Learned estimates of DFT results for known or invented materials:

compound, space group, case, method, remark, result
AgCaBr₄, P2₁/c, -, ML-r2SCAN+rVV10, -, electron effective mass 7.7 m₀
HgKBr₃, R3̄m, (101̄1) facet, ML-r2SCAN+rVV10, -, ionization energy 6.60 eV
orthorhombic Ba₅Sb₄(001) grown on cubic lanthanum zirconate (110), -, -, ML-r2SCAN+rVV10 with HSE06 band edges, -, valence band step from La₂Zr₂O₇ to Ba₅Sb₄ 3.97 eV
amorphous InTe (atomic ratio In:Te = 25:75), -, -, ML-r2SCAN+rVV10, a learned potential made the glass, ΔE_f -0.16 eV/atom
InZn₂AgS₄, I4̄2m, "N at the S position (N_S), in the growth that favours it most", ML-r2SCAN with HSE06 band edges, further charges may be stable, energy of defect formation with the Fermi level at the gap centre 3.30 eV
CuNb2O6, P21/c, "neutral O vacancy, O-rich", ML-r²SCAN, -, defect formation enthalpy ΔH_f 3.50 eV
interface of silver niobate with Ca₀.₅Pb₀.₅Hf₀.₅Ge₀.₅O₃ grown on LaAl₀.₇₅Ga₀.₂₅O₃(001), -, -, an ML model of a dielectric-dependent hybrid+SOC, this method failed a lab check, valence band step from Ca₀.₅Pb₀.₅Hf₀.₅Ge₀.₅O₃ to AgNbO₃ -0.22 eV
cubic niobium nitride (100) deposited on tetragonal silver gallium telluride (101), -, -, ML-r2SCAN+rVV10 with HSE06 band edges, this method failed a lab check, electron Schottky barrier 0.53 eV
Sr₃P₁₀Si₂, I4/mmm, -, ML-r²SCAN, -, elastic shear modulus 24.2 GPa
Lu₄Ba₆B₈Te₂O₁₁, P4/mmm, -, ML-r²SCAN, -, elastic shear modulus 46.1 GPa
"tetragonal thorium oxytelluride (001) grown on trigonal silica(101̄0), lattice match 3", -, -, ML-r2SCAN+rVV10 with HSE06 band edges, -, valence band step from SiO₂ to ThOTe 3.91 eV
TlCaON, Pca2₁, -, ML-r²SCAN, -, "directionally averaged lattice thermal conductivity κ_l at 300 K for a monoisotopic composition (Peierls–Boltzmann equation, r2SCAN) 7.1 W m⁻¹ K⁻¹"